Crystal; Functional; Remark; Conduction band offset ΔEc (positive if lower in the first layer) [eV]
ZnTe/Hg0.5Mg0.5Se on ZnTe(001); ML-HSE06+SOC; this method failed a lab check; -1.39
Al0.875Ga0.125As0.6875P0.3125/Si0.125Ge0.875 on GaAs(001); ML-HSE06+SOC; this method failed a lab check; 0.11
In0.625Ga0.375As/Ga0.8125Al0.1875As0.9375Sb0.0625 heterostructure, strained to InAs0.625P0.375 (110); ML-HSE06+SOC; this method failed a lab check; 0.19
GaAs0.9375P0.0625/In0.4375Al0.125Ga0.4375As heterostructure, strained to AlAs (001); ML-HSE06+SOC; this method failed a lab check; -0.23